Estimated by a model fitted to DFT

Compound & Theory & Remark & Work of separation [J/m²] \\
\hline
As₂Te₃(201) (C2/m) deposited on CuAlS₂(101) (I4̄2d) & ML-estimated r²SCAN+rVV10 & - & 0.29 \\
Sc₂C(101̄0) (P3̄m1) deposited on SrRuO₃(010) (Pnma) & ML-estimated r²SCAN+rVV10 & - & 4.75 \\
R-3m MoB2(10-14) on Pm-3n V3Si(110) & ML-estimated r²SCAN+rVV10 & - & 4.96 \\
CaTi₂O₄(010) (Cmcm) deposited on PtS(110) (P4₂/mmc) & ML-estimated r²SCAN+rVV10 & this method failed a lab check: work of separation & 1.93 \\
BaPd(010) (Cmcm) deposited on K₃OI(110) (Pm3̄m) & ML-estimated r²SCAN+rVV10 & this method failed a lab check: work of separation & 0.45 \\
Cu(001) deposited on Ti-terminated Ti₃AlC₂(0001) (312 MAX type) & ML-estimated r²SCAN+rVV10 & this method has passed no lab check, and failed one on pairs that react & 4.26 \\
NaBr(100) (Fm3̄m) deposited on Ag₂SO₄(001) (Fddd) & ML-estimated r²SCAN+rVV10 & - & 0.51 \\
MnPt(110) (P4/mmm) deposited on SrV₂O₆(001) (Pnma) & ML-estimated r²SCAN+rVV10 & this method failed a lab check: work of separation & 1.06 \\
NbB₂(101̄1) (P6/mmm) deposited on AuZn(110) (Pm3̄m) & ML-estimated r²SCAN+rVV10 & - & 2.44 \\
Zn₂V₂O₇(021) (C2/m) deposited on BaF₂(110) (Fm3̄m) & ML-estimated r²SCAN+rVV10 & - & 0.48 \\
MnBi(101̄0) (P6₃/mmc) deposited on YMg(110) (Pm3̄m) & ML-estimated r²SCAN+rVV10 & - & 1.69 \\
Fm-3m YH2(111) on Pm-3m ZrRh3(111) & ML-estimated r²SCAN+rVV10 & - & 2.68 \\